Values estimated by a neural network for materials that may not exist (not calculations):

NbTl5ZnGeO4F8 (C2)
functional: ML-r2SCAN+rVV10 shifted to the HSE06 gap
long-wavelength birefringence: 0.092